Values estimated by a neural network for possibly hypothetical materials (not simulated directly).

[ML-HSE06] wurtz-stannite Ag2CdSiS4, carbon-for-sulfur substitution (C_S) (remark: further charges may be stable): (0/-) acceptor level above the valence band = 1.0 eV
[ML-r2SCAN with HSE06 band edges] scandium orthotantalate (P2/c), titanium-for-tantalum substitution (Ti_Ta) (remark: further charges may be stable): (0/-) acceptor level above the valence band = 1.1 eV
[ML-HSE06] Mg3ZnO4 (P-43m), lithium-for-zinc substitution (Li_Zn) (remark: further charges may be stable): (0/-) acceptor level above the valence band = 1.1 eV
[ML-r2SCAN with HSE06 band edges] wurtz-stannite Cu2MgSiS4, phosphorus-for-silicon substitution (P_Si) (remark: further charges may be stable): (0/-) acceptor level above the valence band = 1.8 eV
[ML-HSE06] Li3SbO3 (I-43m), lithium-on-antimony antisite defect (Li_Sb) (remark: further charges may be stable): (0/-) acceptor level above the valence band = 1.3 eV
[ML-r2SCAN with HSE06 band edges] Ga3AlO6 (R-3), Mg on Al's site (remark: further charges may be stable): (0/-) acceptor level above the valence band = 1.1 eV
[ML-DD-RSH-CAM] InGa3O6 (P-1), Mg on In's site (remark: further charges may be stable): (0/-) acceptor level above the valence band = 2.1 eV
[ML-r2SCAN with HSE06 band edges] SnAs2S6 (R3), sulfur-on-arsenic antisite defect (S_As) (remark: further charges may be stable): (0/-) acceptor level above the valence band = 1.3 eV
[ML-r2SCAN+rVV10 with HSE06 band edges] Y2GeTe4 (C2/m), yttrium monovacancy (V_Y) (remark: further charges may be stable): (0/-) acceptor level above the valence band = 0.0 eV
[ML-HSE06] CaMgPO3N (Pnma), selenium-for-oxygen substitution (Se_O) (remark: further charges may be stable): (0/-) acceptor level above the valence band = 4.9 eV
[ML-HSE06] Ga2SiS5 (Pnnm), interstitial Si (remark: further charges may be stable): (0/-) acceptor level above the valence band = 2.4 eV
[ML-HSE06] Y6TeO12 (R-3), antimony-for-oxygen substitution (Sb_O) (remark: further charges may be stable): (0/-) acceptor level above the valence band = 3.3 eV